Surrogate-model predictions

1. Fm-3m ErAs(100) on Pm-3m TiRe(110): ML-predicted r2SCAN+rVV10 work of separation 2.7 J/m²
2. I4/m Ta4N5(100) on P-6m2 NbN(10-10): ML-predicted r2SCAN+rVV10 work of separation 2.3 J/m²
3. BaPdS2(010) on KErTe2(10-11): ML-predicted r2SCAN+rVV10 work of separation 0.4 J/m²
4. Pm-3m TiIr3(100) on Pm-3m ErMg(111): ML-predicted r2SCAN+rVV10 work of separation 4.2 J/m²
5. SrTl(100) on La2O2Te(102): ML-predicted r2SCAN+rVV10 (remark: this method failed a lab check: work of separation) work of separation 0.7 J/m²
6. Pm-3m TiRe(111) on Im-3m K(110): ML-predicted r2SCAN+rVV10 work of separation 1.2 J/m²
7. P63/mmc LaSeF(10-12) on I41/a CaZnF4(101): ML-predicted r2SCAN+rVV10 work of separation 1.2 J/m²
8. Fm-3m Pt(111) on Pnma NdRhO3(011): ML-predicted r2SCAN+rVV10 (remark: this method failed a lab check: work of separation) work of separation 2.4 J/m²
9. Li(110) coating on MoB(110): ML-predicted r2SCAN+rVV10 (remark: this method has passed no lab check, and failed one on pairs that react) work of separation 2.4 J/m²
10. LaGa2(10-12) on VN(100): ML-predicted r2SCAN+rVV10 work of separation 1.5 J/m²
11. TiAl(110) on Zr3Ge(100): ML-predicted r2SCAN+rVV10 work of separation 3 J/m²
12. V3B4(001) on Ba2ZnAs2(010): ML-predicted r2SCAN+rVV10 (remark: this method failed a lab check: work of separation) work of separation 1.4 J/m²
13. I4/mcm TiSb2(101) on P-3m1 SnSe2(0001): ML-predicted r2SCAN+rVV10 (remark: this method failed a lab check: work of separation) work of separation 0.9 J/m²
14. body-centered cubic W(110) on Nb3Te4(10-10): ML-predicted r2SCAN+rVV10 work of separation 2.2 J/m²
15. Ir(100) on Cs2Se3(010): ML-predicted r2SCAN+rVV10 (remark: this method failed a lab check: work of separation) work of separation 1.8 J/m²
16. AlGaN2(010) [wurtzite (10-10)] on RuGe(100): ML-predicted r2SCAN+rVV10 work of separation 2.3 J/m²
17. I41/a CaZnF4(101) on P63/mmc WS2(0001): ML-predicted r2SCAN+rVV10 work of separation 0.3 J/m²
18. Ir4Si5(001) on Cs(100): ML-predicted r2SCAN+rVV10 work of separation 1.3 J/m²
19. Zn(0001) on Pt-ended PtCoO2(0001) (delafossite structure): ML-predicted r2SCAN+rVV10 (remark: this method has passed no lab check, and failed one on pairs that react) work of separation 4 J/m²
20. RuSe2(100) on BaHCl(001): ML-predicted r2SCAN+rVV10 work of separation 0.7 J/m²
21. MoP(10-10) on BaSe3(001): ML-predicted r2SCAN+rVV10 (remark: this method failed a lab check: work of separation) work of separation 1 J/m²
22. Ta2Ni(110) on cubic CdSe(110): ML-predicted r2SCAN+rVV10 (remark: this method failed a lab check: work of separation) work of separation 2.5 J/m²
23. CoAl(110) on Mo(111): ML-predicted r2SCAN+rVV10 work of separation 4.2 J/m²
24. P63/mmc C(0001) on Fddd Ag2SO4(001): ML-predicted r2SCAN+rVV10 (remark: this method failed a lab check: work of separation) work of separation 0.4 J/m²